Please note that all values here are machine-learned estimates of the indicated method's results, not actual calculations or measurements. Some random noise has been added.

Result for GdSi2 on Ge (111) with one C atom in place of a host Ge atom at the interface (remark: an idealized interface), estimated DFT (r2SCAN) level, bulk-to-interface transfer energy (dopant energy at the best interface site minus that in the semiconductor): about -0.7 eV.
In the estimated hybrid DFT (HSE06) description of a Mo interstitial defect paired with a Na interstitial defect in cubic CaF₂, the binding energy (positive if they attract) (between neutral defects) is -0.1 eV.
The estimated r²SCAN+rVV10 prediction for the relaxed adhesion energy (work per area to split the interface, minimized over which surface keeps the impurity) of an interface holding an amount of Mn equivalent to 0.92 ML between Sn (100) and TaSi2 (10-11) (C40 structure) (remark: this method has passed no lab check, and failed one on pairs that react) is 2.7 J/m².
For the E_bind (neutral defects, energy released on pairing) for interstitial W next to a P substitutional on Sn in cassiterite (stannic oxide), the estimated hybrid DFT (HSE06) value is 2.62 eV.
Note that the estimated DFT (r2SCAN) interface segregation energy (lowest-energy interface site minus semiconductor bulk site) for an extra F atom between lattice sites at the junction of NiSi and Ge (110) (remark: an idealized interface) is about -0.8 eV.
For one Ru atom in an interstitial position at the interface that SiGe (100) forms with Cr3Si (remark: an idealized interface), the estimated DFT (r2SCAN) best-site segregation energy (interface minus semiconductor interior) is -2.7 eV.
According to estimated DFT (r2SCAN), the work of separation after relaxation for an overlayer of Rh (001) on ScPO4 (100) (zircon structure) with 14.0 atoms/nm² of S at the buried interface (remark: not checked against measurements) equals 0.0 J/m².
For reference, the estimated DFT (r2SCAN) interfacial work of separation for Pb (111) bonded to Ti-terminated Ti2AlC (0001) (211 MAX structure) with 0.43 ML of S in between (remark: not checked against measurements) is 0.9 J/m².
Density functional theory with estimated DFT (r2SCAN) puts the work of separation (relaxed separated slabs minus the joined interface, per unit area, with the impurity on its preferred side) for W (110) on Si-terminated Ti3SiC2 (0001) (312 MAX structure) with 9.9 atoms of S per square nanometre trapped beneath the film (remark: not checked against measurements) at about 0.0 J/m².
As for a substitutional La impurity next to a substitutional vanadium impurity in α-germanium, the pair binding energy (neutral defects, positive = bound) with estimated hybrid DFT (HSE06) comes out at 2.6 eV.
[estimated DFT (r2SCAN)] The interfacial dopant segregation energy for the Ti_i defect sitting between the Y5Ge3 (Mn5Si3 type) film and the Ge (111) surface (remark: an idealized interface) is about -3.1 eV.
Modelling a single Ge atom replacing Si at the interface that Si (111) forms with W (remark: an idealized interface) with estimated DFT (r2SCAN), one finds that the interfacial dopant segregation energy is -0.2 eV.
With exchange and correlation described by estimated hybrid DFT (HSE06), the Eb (neutral defects, energy cost of separating the pair) for interstitial Zn neighboring Ge-site Ga (Zn_i–Ga_Ge) in zincblende SiGe (F-43m, No. 216, alloy in an ordered configuration) is 1.9 eV.
Estimated DFT (r2SCAN) puts the solute segregation energy (energy with the dopant at its preferred interface site less that with it in the semiconductor) for an interstitial W atom at the interface between a-Al2Ti2O7 and Si (100) (remark: an idealized interface; a learned potential made the glass) at 0.14 eV.
The binding energy (positive if they attract) (between neutral defects) for a fluorine–nitrogen defect pair (F_O–N_O) in cuprite cuprous oxide, according to estimated hybrid DFT (HSE06), is about 1.5 eV.
The estimated hybrid DFT (HSE06) data give the total binding energy for the vacancy-dopant cluster B2SV in diamond cubic Si (Fd-3m) (remark: all defects neutral) as about 4.25 eV.
Here the binding energy (positive if they attract) (between neutral defects) for a defect pair of substitutional Cl and substitutional Au (Cl_Ge–Au_Ge) in diamond-cubic Ge (Fd-3m) is given by estimated hybrid DFT (HSE06) as 1.49 eV.
